## Pd$_3$Si$_2$Sn$_2$ [C2/m]
ML-r²SCAN results
rms Fermi velocity: 7.9 ×10⁵ m/s

## TaNb4Sb4 [I4/m]
ML-r²SCAN results
rms Fermi velocity: 3.77 ×10⁵ m/s

## TiMnNi5Ag10 [C2/m]
ML-r²SCAN results
rms Fermi velocity: 3.99 ×10⁵ m/s

## Y6MgZn3 [P21/m]
ML-r²SCAN results
rms Fermi velocity: 1.76 ×10⁵ m/s

## Bi$_7$Co$_{12}$Dy$_2$ [P$\bar{6}$]
ML-r²SCAN results
rms Fermi velocity: 2.22 ×10⁵ m/s

## Hf$_3$Ir$_2$Y [Pmc2$_1$]
ML-r²SCAN results
rms Fermi velocity: 2.68 ×10⁵ m/s

## Cr$_2$Ni$_9$Rh [P4/mmm]
ML-r²SCAN results
rms Fermi velocity: 2.15 ×10⁵ m/s

## AuBa$_6$IrSc [P$\bar{3}$1c]
ML-r²SCAN results
rms Fermi velocity: 2.45 ×10⁵ m/s